These calculated values have been blurred a little, so none is exact.

System: Zr migration by the vacancy mechanism in In2O3 (Ia-3, bixbyite, on In's site, paired with a vacancy of In, charge -2); functional: approximate HSE06 hybrid DFT; energy of the highest saddle point for an impurity jump: 3.10 eV.
If approximate r2SCAN meta-GGA is used for diffusion of Ga-site Ti via Ga vacancies in β-Ga₂O₃ (doubly negative), the resulting energy of the highest saddle point for an impurity jump is about 2.2 eV.
The short answer is that the approximate r2SCAN meta-GGA energy of the highest saddle point for an impurity jump for Ti migration by the vacancy mechanism in Nb (Im-3m, bcc, on Nb's site, paired with a vacancy of Nb) is 0.42 eV.
This section concerns diffusion of N-site P via N vacancies in WC-type TaN, whose energy of the highest saddle point for an impurity jump in approximate r2SCAN meta-GGA is about 4.5 eV.
Estimated energy of the highest saddle point for an impurity jump for diffusion of Pt-site Nb via Pt vacancies in Pt (remark: The lowest form has the vacancy as far from the guest as the definition allows, so they may repel, and be kept together only by the definition) (approximate r2SCAN meta-GGA): about 2.2 eV.
Density functional theory with approximate r2SCAN meta-GGA puts the energy of the highest saddle point for an impurity jump for diffusion of As-site Se via As vacancies in gallium arsenide GaAs (doubly negative) at about 2.11 eV.
Within approximate r2SCAN meta-GGA, the energy of the highest saddle point for an impurity jump for diffusion of Al-site Zr via Al vacancies in corundum Al₂O₃ (doubly negative) comes to about 2.01 eV.
The approximate r2SCAN meta-GGA functional places the energy of the highest saddle point for an impurity jump for diffusion of Rh-site Zn via Rh vacancies in Rh at about 0.10 eV.
In this work, the energy of the highest saddle point for an impurity jump for diffusion of Si-site B via Si vacancies in 4H-SiC (net charge 0, unpaired electrons: 1) at the approximate r2SCAN meta-GGA level is 5.57 eV.
Question: For diffusion of Zr-site Cu via Zr vacancies in rock-salt ZrN, what is the energy of the highest saddle point for an impurity jump in approximate r2SCAN meta-GGA? Answer: about 2.98 eV.
The short answer is that the approximate HSE06 hybrid DFT energy of the highest saddle point for an impurity jump for C migration by the vacancy mechanism in Y2O3 (Ia-3, bixbyite, on O's site, paired with a vacancy of O, charge 0) is about 2.0 eV.
Entry for diffusion of O-site C via O vacancies in zircon-type ZrSiO₄ (doubly negative): approximate HSE06 hybrid DFT energy of the highest saddle point for an impurity jump = about 3.93 eV.
The approximate r2SCAN meta-GGA value of the energy of the highest saddle point for an impurity jump for diffusion of Ir-site Ru via Ir vacancies in Ir is about 2.97 eV.
For diffusion of O-site C via O vacancies in θ-Al₂O₃ (doubly negative) (remark: At the highest saddle the closed shell isn't the lowest electronic state), approximate r2SCAN meta-GGA gives the energy of the highest saddle point for an impurity jump as 3.0 eV.
Approximate r2SCAN meta-GGA predicts the energy of the highest saddle point for an impurity jump for diffusion of Si-site As via Si vacancies in Si (net charge 0, unpaired electrons: 1) to be 0.82 eV.
Based on approximate HSE06 hybrid DFT, the energy of the highest saddle point for an impurity jump for diffusion of Al-site Be via Al vacancies in θ-Al₂O₃ (net charge -4) (remark: The guest and the vacancy have formal charges of one sign, so they may repel, and be kept together only by the definition) is estimated at 1.82 eV.
The value we adopt for the approximate r2SCAN meta-GGA energy of the highest saddle point for an impurity jump of diffusion of Co-site Ge via Co vacancies in hcp Co is about 0.2 eV.
With exchange and correlation described by approximate HSE06 hybrid DFT, the energy of the highest saddle point for an impurity jump for diffusion of O-site S via O vacancies in corundum Al₂O₃ (net charge 0) (remark: At the highest saddle the closed shell isn't the lowest electronic state) is about 4.89 eV.
